Approximate values from a learned model for known or invented materials (not simulated directly)

ML-HSE06 run on Rb5LiAs2 (P1) finished: estimated energy gap = 0.69 eV
ML-r²SCAN run on Y2Mo4O15 (Cm) finished: mh = 13.1 mₑ
ML-r²SCAN run on rhombohedral cobalt indium nitride (Co7InN2) (R-3m, No. 166) finished: bulk modulus = 207 GPa
ML-r²SCAN run on orthorhombic titanium tin oxide (TiSn3O8) (Cmmm, No. 65) finished: mh = 1.66 mₑ
ML-r²SCAN run on W (Im-3m), dilute Si solute finished: solution energy relative to the elemental solute = 0.53 eV
ML-r²SCAN run on (223) triclinic MgMnGeO4 surface (P-1, No. 2) finished: ionization potential (IP) = 5.09 eV
ML-r2SCAN+rVV10 with HSE06 band edges run on zirconium dihydride (101) (I4/mmm)/nickel oxide (100) (Fm-3m) Schottky contact (remark: this method failed a lab check) finished: n-SBH = 2.36 eV
an ML model of a dielectric-dependent hybrid + SOC run on calcium zirconate/LaxY1−xScO3 (x = 0.5) heterojunction grown on Sr0.5Pb0.5HfO3(001) (remark: this method failed a lab check) finished: valence-band edge of CaZrO3 above that of La0.5Y0.5ScO3 = -0.52 eV
ML-HSE06 run on amorphous Ge34Te55Se11 (remark: a learned potential made the glass) finished: estimated energy gap excluding band tails = 1.31 eV
ML-r2SCAN on a learned potential's paths run on rhombohedral cobalt gallium oxide (CoGaO2) (R-3m, No. 166), migration of the cobalt interstitial, ion charge: 1, path: the easiest finished: migration energy barrier = 0.97 eV
ML-r²SCAN run on V6MoCr3 (P21/m) finished: G = 58 GPa
ML-r2SCAN+rVV10 run on stack of two CrGeTe3 monolayers (remark: this method failed a lab check) finished: work of separation = 0.286 J m-2
ML-r²SCAN run on tetragonal KTi4BiH3N3 (I4, No. 79) finished: unscreened plasma frequency = 2.81 eV
ML-BEEF-vdW, on RPBE's structures run on (103) tetragonal B4Pd3Au surface (I4/mmm, No. 139) finished: ΔE_CH3* (BEEF-vdW) = 0.20 eV
an ML model of the study of a defect (r2SCAN, against HSE06's band edges) run on monoclinic Al2Ge2O7 (C2/c, No. 15), cadmium in an interstitial position (remark: further charges may be stable) finished: defect formation energy for a midgap Fermi level, minimized over the allowed atomic chemical potentials = 1.51 eV
ML-r2SCAN with HSE06 band edges run on monoclinic barium calcium magnesium oxide (Ba3Ca2MgO6) (Pc, No. 7), calcium vacancy, growth conditions most conducive to defect formation (remark: further charges may be stable) finished: ΔHf (EF = E_VBM + Eg/2) = 0.08 eV
an ML model of the study of adsorption in HSE06+D4 (starting from r2SCAN's structures) run on (112) tetragonal intermetallic AgAuHg surface (I4mm, No. 107) finished: HSE06-D4 Ead of O = 2.29 eV
ML-HSE06 + SOC run on cadmium selenide/InxAl1−xP (x = 0.5625) heterojunction grown on Zn0.125Cd0.875Se(001) (remark: this method failed a lab check) finished: conduction-band edge of In0.5625Al0.4375P above that of CdSe = 0.72 eV
ML-r2SCAN+rVV10 with HSE06 band edges run on P4/nmm LaCuOSe(102) on P21/c TaON(111) finished: valence-band edge of LaCuOSe above that of TaON = 1.97 eV
ML-r2SCAN+U run on rhombohedral HfAlRe3GeO15 (R-3, No. 148) finished: G = 20.0 GPa
an ML model of the study of a defect (r2SCAN, against HSE06's band edges, with one trapped carrier's self-interaction removed) run on BaLaRhTiO6 (P21/m), interstitial H (remark: further charges may be stable) finished: defect formation energy for a midgap Fermi level, minimized over the allowed atomic chemical potentials = 1.27 eV
ML-BEEF-vdW, on RPBE's structures run on (331) cubic intermetallic Ca3Ac3Tl2Cd4 surface (Fm-3m, No. 225) finished: O adsorption energy (BEEF-vdW) = -2.57 eV
ML-r²SCAN run on Sr12As3P (P63/mmc) finished: E_f = -0.75 eV per atom
ML-r²SCAN run on tetragonal intermetallic ScMg2Zr (P4mm, No. 99) finished: E_f = -0.02 eV per atom